Estimates for ideal, clean interfaces

1. Fm-3m Au(100)/I4/mmm Gd2BiO2(103) interface: estimated r2SCAN+rVV10 work of separation 1.53 J/m²
2. P63/mmc V2GaC(10-10) on Pnma Ru2Si(010): estimated r2SCAN+rVV10 work of separation 2.74 J/m²
3. I-4 Ni3P(100)/P3_121 B2O3(01-11) interface: estimated r2SCAN+rVV10 (remark: this method failed a lab check: work of separation) work of separation 0.57 J/m²
4. I4/mmm HfH2(101)/I4/mmm TiGa3(112) interface: estimated r2SCAN+rVV10 work of separation 2.28 J/m²
5. P4/mcc NbTe4(100) on P21/c Ba3P14(010): estimated r2SCAN+rVV10 (remark: this method failed a lab check: work of separation) work of separation 0.3 J/m²